Estimates for ideal, clean interfaces

According to ML-r²SCAN+rVV10, KBiS₂ (10-14) deposited on CdSnAs₂ (110) has a W_sep of 0.51 J/m².

At the ML-r²SCAN+rVV10 level, Zn (0001)/quartz-type SiO₂ (0001) (remark: this method failed a lab check: a work of adhesion's change between two substrates) shows a W_sep of 0.21 J/m².

According to ML-r²SCAN+rVV10, RuB₂ (001) deposited on Te (10-10) (remark: this method failed a lab check: work of separation) has a W_sep of 2.08 J/m².

At the ML-r²SCAN+rVV10 level, Im-3m Fe(111) on I41/amd YVO4(100) (remark: this method failed a lab check: work of separation) shows a W_sep of 1.6 J/m².

At the ML-r²SCAN+rVV10 level, Au (001)/N-ended Ti₃AlN (001) (remark: this method has passed no lab check, and failed one on pairs that react) shows a W_sep of 2.7 J/m².

At the ML-r²SCAN+rVV10 level, MoSi₂ (001) deposited on HgIn (10-14) shows a W_sep of 1.49 J/m².

According to ML-r²SCAN+rVV10, CuAl (001) deposited on Sb₂Te (0001) has a W_sep of 1.13 J/m².

At the ML-r²SCAN+rVV10 level, CoGe (110) deposited on Cu₂ZnGeS₄ (001) (remark: this method failed a lab check: work of separation) shows a W_sep of 1.06 J/m².

At the ML-r²SCAN+rVV10 level, Pnma Ca3AsN(110) on R-3 CrGeTe3(0001) shows a W_sep of 0.52 J/m².

At the ML-r²SCAN+rVV10 level, CoAl(110) on Ti2N(111) (anti-rutile structure) (remark: this method has passed no lab check, and failed one on pairs that react) shows a W_sep of 3.11 J/m².

At the ML-r²SCAN+rVV10 level, rhombohedral InSe (0001) deposited on SrMg₂Bi₂ (0001) shows a W_sep of 0.3 J/m².

According to ML-r²SCAN+rVV10, ZrRu (110) deposited on YB₁₂ (110) has a W_sep of 4.35 J/m².